Estimated by a model fitted to DFT

Formula  Functional  Remark  Work of separation [J/m²]
NbRu(110)/Hf$_{2}$Si(101) stack  ML-estimated r2SCAN+rVV10  -  4.66
P4/mmm TaRu(101) on Pbcn FeAl3Si2(001)  ML-estimated r2SCAN+rVV10  -  3.88
R-3m PtCoO2(0001) on Pm-3m Pd3Sn(111)  ML-estimated r2SCAN+rVV10  -  4.66
Ti$_{4}$O$_{5}$(001)/Ag(100) stack  ML-estimated r2SCAN+rVV10  -  1.5
Rh(110)/HgCdTe$_{2}$(112) [zincblende (110)] stack  ML-estimated r2SCAN+rVV10  this method failed a lab check: work of separation  2.4
PaAs(100)/MoN(10$\bar{1}$0) stack  ML-estimated r2SCAN+rVV10  -  2.88
LaS(100)/HgIn(10$\bar{1}$4) stack  ML-estimated r2SCAN+rVV10  -  1.33
TaN(11$\bar{2}$0) (P$\bar{6}$m2)/Cu$_{2}$CdSiSe$_{4}$(010) stack  ML-estimated r2SCAN+rVV10  this method failed a lab check: work of separation  1.62
ZnSe(110)/YScO$_{3}$(100) stack  ML-estimated r2SCAN+rVV10  -  1.17
Fm-3m PrH2(110) on P63mc PbI2(0001)  ML-estimated r2SCAN+rVV10  this method failed a lab check: work of separation  0.49
Th(100)/Ru(0001) stack  ML-estimated r2SCAN+rVV10  -  4.04
Pm-3n Nb3Au(111) on P63/mmc Ru(0001)  ML-estimated r2SCAN+rVV10  -  4.88
MoN(10$\bar{1}$0)/PbS(110) stack  ML-estimated r2SCAN+rVV10  this method failed a lab check: work of separation  1.3
LaRh(111)/CoPt(100) stack  ML-estimated r2SCAN+rVV10  -  3.47
LaRh$_{2}$(110)/ZrCoBi(110) stack  ML-estimated r2SCAN+rVV10  this method failed a lab check: work of separation  2.75
HfB$_{2}$(0001)/Ta(111) stack  ML-estimated r2SCAN+rVV10  -  5.5
Ag(110)/RbLuO$_{2}$(10$\bar{1}$4) stack  ML-estimated r2SCAN+rVV10  this method failed a lab check: work of separation  0.63
AuSn$_{4}$(110)/TiC(100) stack  ML-estimated r2SCAN+rVV10  -  1.55
orthorhombic SrZrO$_{3}$(010)/Zn$_{3}$P$_{2}$(001) stack  ML-estimated r2SCAN+rVV10  -  1.08
Cu(100)/Ni$_{3}$B(011) stack  ML-estimated r2SCAN+rVV10  -  3.65
P4/mbm YB4(100) on R-3m PtTe(0001)  ML-estimated r2SCAN+rVV10  -  1.55
Sn(110)/PtSi(011) stack  ML-estimated r2SCAN+rVV10  -  1.52
TiGe$_{2}$(111)/Ti$_{2}$GaN(0001) stack  ML-estimated r2SCAN+rVV10  -  3.8
R-3m AgScO2(0001) on P-4m2 AlInP2(100) [zincblende (110)]  ML-estimated r2SCAN+rVV10  -  1.7